# Properties predicted by machine learning (not simulated directly)

| compound | space group | method | result |
|---|---|---|---|
| Zr2Pd3AgSn4 | P-4m2 | ML-r2SCAN meta-GGA | plasma energy ħω_p 3.49 eV |
| Ti3Re2Cu | P4/mmm | ML-r2SCAN meta-GGA | plasma energy ħω_p 4.73 eV |
| CsSr<sub>2</sub>Au<sub>3</sub> | Cmcm | ML-r2SCAN meta-GGA | plasma energy ħω_p 2.79 eV |
| TiRhPtAl | I-4m2 | ML-r2SCAN meta-GGA | plasma energy ħω_p 2.51 eV |
| La<sub>7</sub>Sm<sub>6</sub>Zn<sub>51</sub>Te<sub>2</sub>Rh<sub>2</sub> | Cmmm | ML-r2SCAN meta-GGA | plasma energy ħω_p 2.56 eV |
| Sr<sub>2</sub>Al<sub>3</sub>Si<sub>4</sub> | Cmce | ML-r2SCAN meta-GGA | plasma energy ħω_p 3.55 eV |
| YTa<sub>3</sub>Ni<sub>6</sub>Pt<sub>27</sub>Pb | P4/mmm | ML-r2SCAN meta-GGA | plasma energy ħω_p 2.71 eV |
| Ba<sub>6</sub>Ga<sub>5</sub>N | P6<sub>3</sub>mc | ML-r2SCAN, from the Fermi surface | mean plasma energy ħω_p 1.12 eV |